Learned estimates of DFT results for known or invented materials.

We ran ML-r2SCAN meta-GGA on CuNbMo (Imma) and found that its unscreened plasma frequency is 4.40 eV.